Machine-learning estimates, not calculations

At the surrogate r2SCAN+rVV10 level, a film of Ga (010) on B-ended ReB₂ (0001) (rhenium diboride structure) (remark: this method has passed no lab check, and failed one on pairs that react) shows a work of separation (WoS) of 1.7 J m⁻².

At the surrogate r2SCAN+rVV10 level, I-4 Zr3Te(110) on Im-3m Na(110) shows a work of interfacial separation of 1.1 J m⁻².

According to surrogate r2SCAN+rVV10, a tetragonal CuAl₂ (101)/trigonal BaMg₂Bi₂ (10-11) stack (remark: this method failed a lab check: work of separation) has a work of interfacial separation of 1 J m⁻².

At the surrogate r2SCAN+rVV10 level, an orthorhombic V₃B₄ (110)/orthorhombic LaRh (010) stack shows a work of interfacial separation of 2.5 J m⁻².